Formula, Symmetry, Method, Result
Mn2ZnPd4Rh4, P-3m1, ML-r2SCAN, intraband plasma energy at the r2SCAN level 3.57 eV
Ca-Cu-Ag compound CaCu4Ag8, "I4/mmm, tetragonal", ML-r2SCAN, ħω_p 6.15 eV
Y-Mg-Rh compound Y3MgRh3, "R3, rhombohedral", ML-r2SCAN, ħω_p 2.62 eV
Ba2ThAl9Si2Ni5, P1, ML-r2SCAN, ħω_p 3.00 eV
Ba-Ca-Ir-Ga compound BaCaIrGa, "R3m, rhombohedral", ML-r2SCAN+rVV10, ħω_p 2.88 eV
TaNbPd, I4mm, ML-r2SCAN, ħω_p 5.41 eV
LaScCu2C12 (lanthanum scandium copper carbide), "Imm2, orthorhombic", ML-r2SCAN+rVV10, ħω_p 3.88 eV
Mo12Si6Sb, "Im-3, cubic", ML-r2SCAN, ħω_p 3.27 eV
Sr-Ir-In compound Sr2IrIn8, "P4/mmm, tetragonal", ML-r2SCAN, ħω_p 4.44 eV
Mn2CrTe6, P21/m, ML-r2SCAN+rVV10, ħω_p 2.68 eV
KMgB4 (potassium magnesium boride), "P6/mmm, hexagonal", ML-r2SCAN, intraband plasma energy at the r2SCAN level 4.92 eV
CaRhO3, I4/m, ML-r2SCAN, ħω_p 1.37 eV
TaNbCrFe, P4mm, ML-r2SCAN, ħω_p 4.39 eV
U-Bi compound U3Bi4, "Ia-3, cubic", ML-r2SCAN+rVV10, ħω_p 1.74 eV
La2Mn2Ge2C, "C2/m, monoclinic", ML-r2SCAN, ħω_p 1.48 eV
Nb-Mo compound Nb3Mo13, "R-3m, rhombohedral", ML-r2SCAN, ħω_p 6.98 eV
Mg-Zn-Pd compound MgZn2Pd6, "C2/m, monoclinic", ML-r2SCAN, ħω_p 4.89 eV
V-W-Cr compound V4WCr5, "P4/mmm, tetragonal", ML-r2SCAN, ħω_p 5.17 eV
La7Zr14Ta21Cr14Ni3, "C2/m, monoclinic", ML-r2SCAN, ħω_p 1.88 eV
Ca4AlZn3GaRu5, P4/mbm, ML-r2SCAN, ħω_p 2.66 eV
Ti6SnN (titanium tin nitride), "R-3m, rhombohedral", ML-r2SCAN, ħω_p 2.15 eV
Mo-Pd compound MoPd, "Pmma, orthorhombic", "ML-r2SCAN, from the Fermi surface", average unscreened plasma frequency 5.38 eV
Ga-Ti compound Ga3Ti13, "Amm2, orthorhombic", ML-r2SCAN, ħω_p 1.84 eV
Eu-Ca-Zn compound Eu2CaZn2, "P4/mnc, tetragonal", ML-r2SCAN, ħω_p 2.25 eV